Calculated results with some random noise added

We ran approximate HSE06 on the (Ca_Y + F_O) complex in cubic yttrium(III) oxide (remark: a level of Ca_Y–F_O(-1) may be missing) and found that its acceptor ionization energy (0/-) is 5.84 eV.